Estimates for ideal, clean interfaces

With surrogate r²SCAN+rVV10, we obtain for the FeCo(110)/Ta2Si(211) interface a work of separation of 4.46 J/m2.
With surrogate r²SCAN+rVV10, we obtain for the PdGa(100)/Ru7B3(10-10) interface a work of separation of 3.58 J/m2.
Calculations on the YH2(111)/CuSe2(010) interface with surrogate r²SCAN+rVV10 yield a work of separation of 2.47 J/m2.
Calculations on the DyH2(111)/Y3TaO7(110) interface with surrogate r²SCAN+rVV10 (remark: this method failed a lab check: work of separation) yield a work of separation of 1.85 J/m2.